At the ML-r²SCAN level, VCo2Rh intermetallic (space group P4/mmm) shows a bulk modulus of 206 GPa.
At the ML-r²SCAN+U level, RbCe(SO4)2·H2O (space group P21/c) shows a bulk modulus of 38 GPa.
According to ML-r²SCAN, hafnium(II) oxide (space group Fm-3m) has a bulk modulus of 231 GPa.
According to ML-r²SCAN, MnWB2 (space group Amm2) has a bulk modulus of 283 GPa.